ML-r2SCAN+rVV10 gives amorphous As28Hf27Te45 (remark: a learned potential made the glass) a density of 7.1 g/cm³.

ML-r2SCAN+rVV10 predicts that glassy Ta0.33As0.07Se0.6 (remark: a learned potential made the glass) has a density of 7.7 g/cm³.

ML-r2SCAN+rVV10 gives glassy Si0.47Se0.26S0.27 (remark: a learned potential made the glass) a density of 2.6 g/cm³.

ML-r²SCAN predicts that amorphous Ni70Zr16Fe14 (remark: a learned potential made the glass) has a density of 8.4 g/cm³.

ML-r2SCAN+rVV10 predicts that glassy Sc0.7Nb0.3O1.8 (remark: a learned potential made the glass) has a density of 4.3 g/cm³.

ML-r²SCAN predicts that glassy Al0.18Co0.17Ta0.13B0.52 (remark: a learned potential made the glass) has a density of 7.5 g/cm³.

ML-r2SCAN+rVV10 predicts that amorphous Sn33Ta29W19Zn19 oxide (remark: a learned potential made the glass) has a density of 6.8 g/cm³.

ML-r2SCAN+rVV10 gives glassy Bi0.61Ti0.28Te0.11O1.695 (remark: a learned potential made the glass) a density of 7.2 g/cm³.

ML-r2SCAN+rVV10 predicts that amorphous Zr80Al10Fe10 oxide (remark: a learned potential made the glass) has a density of 5.3 g/cm³.

ML-r2SCAN+rVV10 gives glassy Zr0.4Al0.4Hf0.2O1.8 (remark: a learned potential made the glass) a density of 5.6 g/cm³.

ML-r2SCAN+rVV10 predicts that glassy Sn0.65In0.22Ga0.13O1.82 (remark: a learned potential made the glass) has a density of 6.5 g/cm³.

ML-r2SCAN+rVV10 predicts that glassy Si0.74Ca0.26O1.74 (remark: a learned potential made the glass) has a density of 2.5 g/cm³.